According to ML-r2SCAN, from the Fermi surface, monoclinic Pt3La3Se3S2 in Cm has an average plasma frequency ω_p of 2.16 eV.
At the ML-r2SCAN meta-GGA level, the (105) surface of Ag8P in I4/mmm shows a WF of 4.49 eV.
According to ML-r2SCAN+U, rhombohedral NiAgY2O6 in R-3 has an estimated energy gap of 0.07 eV.
According to ML-r2SCAN meta-GGA, tetragonal Au12FeSb3 in P4/mmm has a Drude plasma frequency of 4.36 eV.
At the ML-r2SCAN meta-GGA level, orthorhombic AuNb2Ta in Cmmm shows a formation energy of -0.10 eV atom⁻¹.
At the ML-r2SCAN meta-GGA level, tetragonal PdLaGeO in P4/nmm shows a Drude plasma frequency of 3.92 eV.
According to ML-r2SCAN meta-GGA, monoclinic Sc10Si3Te7 in P2_1 has a Drude plasma frequency of 1.85 eV.
At the ML-r2SCAN meta-GGA level, monoclinic Ge2SeSO in Cc shows an electron effective mass of 0.75 m_e.
At the ML-r2SCAN meta-GGA level, the (21-1) surface plane of monoclinic SbGdO3 in C2/c shows a surface energy of 0.56 J/m2.
According to ML-r2SCAN+rVV10, monolayer MoSSe (Se side down) on Ti(0001) has an unrelaxed separation energy per unit area of 1.98 J/m2.
According to ML-HSE06 + SOC, In0.375Ga0.625As/MgS0.4375Te0.5625 on GaAs(001) (remark: this method failed a lab check) has a conduction-band offset (MgS0.4375Te0.5625 minus In0.375Ga0.625As) of 0.78 eV.
According to ML-r2SCAN+rVV10 with HSE06 band edges, a Pt(001) coating on SrMoO4(112) (scheelite structure) has an n-SBH of 1.82 eV.
At the ML-r2SCAN+rVV10 with HSE06 band edges level, a Mo(110) coating on C(111) (diamond structure) shows an n-SBH of 4.06 eV.
According to ML-r2SCAN+rVV10, amorphous Bi2O3-doped TiO2 (20.5 mol% Bi2O3) (remark: a learned potential made the glass) has a formation energy per atom (E_form) of -2.73 eV atom⁻¹.
According to ML-HSE06 with spin-orbit coupling where it matters, averaged at 300 K, over all directions, orthorhombic Rh2TaYSb2 in Pmn2_1 (carriers: holes) has an average hole effective mass (HSE06) of 0.62 m_e.
According to ML-DFT (PBEsol), cubic PdTc3N in Pm-3m has an intrinsic resistivity at 300 K of 26.9 μΩ·cm.
According to ML-r2SCAN+rVV10, the (110) surface plane of cubic Cu7MgS8 in F-43m has a surface energy of 0.68 J/m2.
According to ML-r2SCAN meta-GGA, monoclinic Eu2LiTeO6 in P2_1/c has a Drude plasma frequency of 0.36 eV.
According to an ML model of the study of a defect (r2SCAN, against HSE06's band edges), H_i in rhombohedral SnLa3O6 in R-3 (remark: further charges may be stable) has a mid-gap defect formation energy in the most favourable chemical-potential limit of 0.69 eV.
At the ML-r2SCAN meta-GGA level, the (110) surface plane of monoclinic yttrium cyanamide in C2/m shows a VBM depth below vacuum of 5.97 eV.
According to ML-r2SCAN with HSE06's shift, a-As21Ge32Se22Te25 (remark: a learned potential made the glass; this method failed a lab check) has an estimated optical band gap (Tauc) of 0.74 eV.
At the ML-r2SCAN meta-GGA level, a-Al0.56Hf0.44OxNy (N/(N+O) = 0.12) (remark: a learned potential made the glass) shows a zero-frequency dielectric constant of 14.0.
At the ML-r2SCAN meta-GGA level, the (22-1) surface plane of monoclinic Zr2NiS4 in Cm shows a surface energy of 0.67 J/m2.
At the ML-r2SCAN meta-GGA level, the (110) surface plane of tetragonal TiN3 in P4/mmm shows a surface energy of 0.40 J/m2.